{"formula": "Pd6Tl2B", "sg": "P4/mmm", "xc": "ML-r2SCAN", "bulk modulus B [GPa]": 148}